Estimated by a model fitted to DFT

According to ML-predicted r2SCAN+rVV10, monoclinic PbTi3O7(001) covered by cubic BeS(111)A has a work of separation of 1.08 J/m².
According to ML-predicted r2SCAN+rVV10, cubic RuAl(110) covered by face-centered cubic Au(100) has a work of separation of 3.48 J/m².
According to ML-predicted r2SCAN+rVV10, rhombohedral KPrTe2(10-14) covered by cubic CoGa(110) (remark: this method failed a lab check: work of separation) has a work of separation of 0.9 J/m².
At the ML-predicted r2SCAN+rVV10 level, the interface between Sr(001) and CaMoO4(001) (scheelite structure) (remark: this method failed a lab check: a work of adhesion's change between two substrates) shows a work of separation of 1.05 J/m².
According to ML-predicted r2SCAN+rVV10, rhombohedral Sr2NBr(10-14) covered by cubic RbBr(110) has a work of separation of 0.35 J/m².
At the ML-predicted r2SCAN+rVV10 level, Fm-3m Al(110) on Pnma SrCaSn(001) (remark: this method failed a lab check: work of separation) shows a work of separation of 1.16 J/m².
At the ML-predicted r2SCAN+rVV10 level, tetragonal Bi2O2Se(112) covered by trigonal Ho2O2Se(0001) shows a work of separation of 0.66 J/m².
According to ML-predicted r2SCAN+rVV10, monoclinic V2Se9(110) covered by cubic YPt3(100) (remark: this method failed a lab check: work of separation) has a work of separation of 2.03 J/m².
According to ML-predicted r2SCAN+rVV10, Pnma Ru2Si(010) on Cmcm HfSi2(010) has a work of separation of 4.44 J/m².
According to ML-predicted r2SCAN+rVV10, rhombohedral KLaO2(10-14) covered by cubic La2Hf2O7(110) has a work of separation of 1.02 J/m².
According to ML-predicted r2SCAN+rVV10, rhombohedral RbTbSe2(10-14) covered by cubic Laves phase HfMo2(110) (remark: this method failed a lab check: work of separation) has a work of separation of 1.59 J/m².
According to ML-predicted r2SCAN+rVV10, tetragonal Nb4O5(101) covered by trigonal ZrTe2(0001) has a work of separation of 1.17 J/m².
According to ML-predicted r2SCAN+rVV10, cubic CoSi(110) covered by body-centered cubic V(110) has a work of separation of 4.46 J/m².
According to ML-predicted r2SCAN+rVV10, P63/mmc Os(0001) on Pm-3m HfRu(110) has a work of separation of 4.97 J/m².
At the ML-predicted r2SCAN+rVV10 level, tetragonal BaSe3(100) covered by hexagonal AlB2(10-12) (remark: this method failed a lab check: work of separation) shows a work of separation of 1.61 J/m².
At the ML-predicted r2SCAN+rVV10 level, orthorhombic PdGe(111) covered by hexagonal Zr5Al3C(10-10) shows a work of separation of 3.03 J/m².